Task: estimate the ML-r2SCAN+U shifted to the HSE06 gap result for Ba2Ti6O13 (space group C2/m).
Answer: static electronic birefringence 0.55

Q: What does ML-r2SCAN shifted to the HSE06 gap give for Y2HfTi2Pb3O13 (space group C2/m)?
A: The static electronic birefringence is 0.065.

Task: estimate the ML-r2SCAN+rVV10 shifted to the HSE06 gap result for C16H14Cl3S3O (space group P-1).
Answer: static electronic birefringence 0.89

Task: estimate the ML-r2SCAN+rVV10 shifted to the HSE06 gap result for monoclinic C5H3AtCuNO (space group P2_1/c).
Answer: static electronic birefringence 0.48

Q: What does ML-r2SCAN+rVV10 shifted to the HSE06 gap give for triclinic C12H10Br2NRbO5 (space group P-1)?
A: The static electronic birefringence is 0.43.

Q: What does ML-r2SCAN+rVV10 shifted to the HSE06 gap give for KHoTe2 (space group R-3m)?
A: The static electronic birefringence is 0.170.

Q: What does ML-r2SCAN shifted to the HSE06 gap give for orthorhombic PbSi2O5 (space group Pnma)?
A: The static electronic birefringence is 0.031.

Q: What does ML-r2SCAN shifted to the HSE06 gap give for K4Ca(NH2)6 (space group Fdd2)?
A: The static electronic birefringence is 0.0187.

Q: What does ML-r2SCAN shifted to the HSE06 gap give for monoclinic Al2ZnSe2S2 (space group C2)?
A: The static electronic birefringence is 0.0171.

Q: What does ML-r2SCAN+U shifted to the HSE06 gap give for orthorhombic Cr2Se3O12 (space group Pbca)?
A: The static electronic birefringence is 0.0261.

Q: What does ML-r2SCAN+rVV10 shifted to the HSE06 gap give for monoclinic PtFr2Te2F2 (space group C2/m)?
A: The static electronic birefringence is 0.86.

Task: estimate the ML-r2SCAN shifted to the HSE06 gap with spin–orbit coupling result for trigonal GeSiH3 (space group P-3).
Answer: static electronic birefringence 0.30

Task: estimate the ML-r2SCAN shifted to the HSE06 gap with spin–orbit coupling result for PdAs2S4 (space group R-3m).
Answer: static electronic birefringence 0.75

Q: What does ML-r2SCAN+rVV10 shifted to the HSE06 gap give for hexagonal BiTeF (space group P6_3mc)?
A: The static electronic birefringence is 0.28.

Task: estimate the ML-r2SCAN shifted to the HSE06 gap result for monoclinic Tl2SiO5 (space group P2_1/c).
Answer: static electronic birefringence 0.073

Q: What does ML-r2SCAN shifted to the HSE06 gap give for monoclinic ReCa2LiN4 (space group P2_1/m)?
A: The static electronic birefringence is 0.068.